These calculated values have been blurred a little, so none is exact

With approximate HSE, we obtain for an Y dopant on a Ca site complexed with a La dopant on a Ca site in fluorite CaF<sub>2</sub> (remark: the host may rearrange around La_Ca–Y_Ca(0); the host may rearrange around La_Ca(-1)) an association energy for (La<sub>Ca</sub>-Y<sub>Ca</sub>)<sup>0</sup> formed from La<sub>Ca</sub><sup>1-</sup> + Y<sub>Ca</sub><sup>1+</sup> (energy cost of separating the pair) of 0.59 eV. Calculations on F on O's site next to Ge on In's site in bixbyite In2O3 [Ia-3] with approximate HSE yield an association energy for Fermi level at the conduction band minimum (energy cost of separating the pair) of -0.25 eV. Calculations on Al on Si's site next to Ge on Si's site in 4H-SiC [P63mc] with approximate HSE yield an association energy for neutral defects (energy cost of separating the pair) of -0.16 eV. Calculations on interstitial O next to interstitial O in zinc-blende SiGe [F-43m] (an ordered alloy) with approximate HSE yield an association energy for Fermi level in the middle of the gap (energy cost of separating the pair) of 0.47 eV. With approximate HSE, we obtain for a H interstitial defect complexed with a La dopant on a Zr site in monoclinic ZrO<sub>2</sub> [P2<sub>1</sub>/c, No. 14] an association energy for neutral defects (energy cost of separating the pair) of 4.39 eV. Calculations on B on Si's site next to Ti on Si's site in beta-Si3N4 [P63/m] with approximate HSE yield an association energy for neutral defects (energy cost of separating the pair) of 0.37 eV. Calculations on a substitutional Zn impurity complexed with a substitutional Te impurity in diamond cubic Si [Fd-3m, No. 227] with approximate HSE yield an association energy for neutral defects (energy cost of separating the pair) of 3.64 eV. With approximate HSE, we obtain for a Li interstitial defect complexed with a S dopant on an O site in zincite (ZnO) an association energy for (S<sub>O</sub>-Li<sub>i</sub>)<sup>1+</sup> formed from S<sub>O</sub><sup>0</sup> + Li<sub>i</sub><sup>1+</sup> (energy cost of separating the pair) of -0.2 eV. Calculations on a Zr dopant on a Hf site complexed with a Ti dopant on a Hf site in polar orthorhombic HfO<sub>2</sub> [Pca2<sub>1</sub>, No. 29] with approximate HSE yield an association energy for (Ti<sub>Hf</sub>-Zr<sub>Hf</sub>)<sup>1+</sup> formed from Ti<sub>Hf</sub><sup>1+</sup> + Zr<sub>Hf</sub><sup>0</sup> (energy cost of separating the pair) of -0.12 eV. Calculations on a H interstitial defect complexed with a H interstitial defect in hafnon (HfSiO<sub>4</sub>) with approximate HSE yield an association energy for (H<sub>i</sub>-H<sub>i</sub>)<sup>2-</sup> formed from H<sub>i</sub><sup>1-</sup> + H<sub>i</sub><sup>1-</sup> (energy cost of separating the pair) of -0.28 eV. Calculations on a H interstitial defect complexed with a vacant Ga site in zinc-blende GaSb [F-43m, No. 216] with approximate HSE yield an association energy for (Va<sub>Ga</sub>-H<sub>i</sub>)<sup>1-</sup> formed from Va<sub>Ga</sub><sup>2-</sup> + H<sub>i</sub><sup>1+</sup> (energy cost of separating the pair) of 1.78 eV. Calculations on a vacant Si site complexed with a Zr dopant on a Si site in α-quartz SiO<sub>2</sub> with approximate HSE (remark: Zr_Si–v_Si(-4) can rearrange into a lower defect; Zr_Si–v_Si(-4) has rearranged away from the named sites; Zr_Si–v_Si(-4) may not be converged; Zr_Si–v_Si can rearrange into a lower defect; v_Si(-4) may not be converged) yield an association energy for (Zr<sub>Si</sub>-Va<sub>Si</sub>)<sup>4-</sup> formed from Zr<sub>Si</sub><sup>0</sup> + Va<sub>Si</sub><sup>4-</sup> (energy cost of separating the pair) of 1.06 eV. With approximate HSE, we obtain for a substitutional S impurity complexed with a substitutional P impurity in diamond-cubic Ge [Fd-3m, No. 227] an association energy for (P<sub>Ge</sub>-S<sub>Ge</sub>)<sup>1+</sup> formed from P<sub>Ge</sub><sup>1+</sup> + S<sub>Ge</sub><sup>0</sup> (energy cost of separating the pair) of 1.05 eV. Calculations on a H interstitial defect complexed with a substitutional Sn impurity in C [Fd-3m, No. 227] with approximate HSE yield an association energy for (Sn<sub>C</sub>-H<sub>i</sub>)<sup>1+</sup> formed from Sn<sub>C</sub><sup>0</sup> + H<sub>i</sub><sup>1+</sup> (energy cost of separating the pair) of 1.04 eV. With approximate HSE, we obtain for an Y dopant on a Hf site complexed with a C dopant on an O site in HfZrO<sub>4</sub> [Pc, No. 7] (alloy with ordered site occupancy) (remark: the host may rearrange around C_O–Y_Hf(+3); the host may rearrange around C_O(+4)) an association energy for (C<sub>O</sub>-Y<sub>Hf</sub>)<sup>3+</sup> formed from C<sub>O</sub><sup>4+</sup> + Y<sub>Hf</sub><sup>1-</sup> (energy cost of separating the pair) of 1.17 eV. With approximate HSE, we obtain for a C dopant on a B site complexed with a Be dopant on a B site in c-BN an association energy for Fermi level at the conduction band minimum (energy cost of separating the pair) of -0.39 eV. Calculations on a Li dopant on a Ga site complexed with a Cd dopant on a Ga site in wurtzite GaN with approximate HSE (remark: the host may rearrange around Cd_Ga–Li_Ga(0)) yield an association energy for neutral defects (energy cost of separating the pair) of 1.06 eV. With approximate HSE, we obtain for a F dopant on an O site complexed with a F dopant on an O site in zircon-type ZrSiO<sub>4</sub> (remark: F_O–F_O(0) has rearranged away from the named sites; the host may rearrange around F_O–F_O(0); the host may rearrange around F_O(-1)) an association energy for (F<sub>O</sub>-F<sub>O</sub>)<sup>0</sup> formed from F<sub>O</sub><sup>1-</sup> + F<sub>O</sub><sup>1+</sup> (energy cost of separating the pair) of 1.29 eV. With approximate HSE, we obtain for Be on Al's site next to Si on Al's site in zinc-blende AlAs [F-43m] an association energy for Fermi level at the valence band maximum (energy cost of separating the pair) of 0.16 eV. Calculations on a Zn dopant on an Al site complexed with a Zn dopant on an Al site in wurtzite AlN [P6<sub>3</sub>mc, No. 186] with approximate HSE yield an association energy for neutral defects (energy cost of separating the pair) of 0.13 eV. Calculations on a zinc divacancy in InGaZnO<sub>4</sub> [P2/m, No. 10] (alloy with ordered site occupancy) with approximate HSE (remark: v_Zn–v_Zn can rearrange into a lower defect) yield an association energy for (Va<sub>Zn</sub>-Va<sub>Zn</sub>)<sup>3-</sup> formed from Va<sub>Zn</sub><sup>2-</sup> + Va<sub>Zn</sub><sup>1-</sup> (energy cost of separating the pair) of -0.4 eV. With approximate HSE, we obtain for a vacant O site complexed with a N dopant on an O site in rhombohedral LaAlO<sub>3</sub> an association energy for (N<sub>O</sub>-Va<sub>O</sub>)<sup>2+</sup> formed from N<sub>O</sub><sup>0</sup> + Va<sub>O</sub><sup>2+</sup> (energy cost of separating the pair) of 0.27 eV. With approximate HSE, we obtain for S on P's site next to Te on P's site in zinc-blende GaP [F-43m] (remark: the host may rearrange around S_P–Te_P(0)) an association energy for neutral defects (energy cost of separating the pair) of 0.25 eV. With approximate HSE, we obtain for a Mg dopant on an Al site complexed with a Ge dopant on an Al site in alpha-Al<sub>2</sub>O<sub>3</sub> [R-3c, No. 167] an association energy for (Ge<sub>Al</sub>-Mg<sub>Al</sub>)<sup>1+</sup> formed from Ge<sub>Al</sub><sup>1+</sup> + Mg<sub>Al</sub><sup>0</sup> (energy cost of separating the pair) of -0.37 eV. With approximate HSE, we obtain for Ti on Mg's site next to a vacancy of O in MgO [Fm-3m] an association energy for neutral defects (energy cost of separating the pair) of 0.99 eV. With approximate HSE, we obtain for a vacant La site complexed with an Al dopant on a La site in hexagonal La<sub>2</sub>O<sub>3</sub> (remark: Al_La–v_La can rearrange into a lower defect) an association energy for Fermi level at the conduction band minimum (energy cost of separating the pair) of -0.18 eV. With approximate HSE, we obtain for a Nb dopant on a Mo site complexed with a Cl dopant on a S site in 2H-MoS<sub>2</sub> [P6<sub>3</sub>/mmc, No. 194] an association energy for neutral defects (energy cost of separating the pair) of 1.52 eV. Calculations on a Cl dopant on an O site complexed with a Ca dopant on a Ga site in monoclinic Ga<sub>2</sub>O<sub>3</sub> with approximate HSE yield an association energy for Fermi level at the conduction band minimum (energy cost of separating the pair) of 0.34 eV. With approximate HSE, we obtain for a Sn dopant on an In site complexed with a P antisite on the In site in cubic InP [F-43m, No. 216] an association energy for (P<sub>In</sub>-Sn<sub>In</sub>)<sup>2+</sup> formed from P<sub>In</sub><sup>1+</sup> + Sn<sub>In</sub><sup>1+</sup> (energy cost of separating the pair) of -0.33 eV. Calculations on an oxygen divacancy in cubic Sc<sub>2</sub>O<sub>3</sub> with approximate HSE yield an association energy for neutral defects (energy cost of separating the pair) of 0.43 eV.